Q: What does ML-r²SCAN give for amorphous SiO2/HfO2 with an oxide layer of 50% Cs and 50% Y (remark: a learned potential made the glass; this method failed a lab check; the HfO2 is largely crystalline)?
A: The threshold shift is -1.21 V.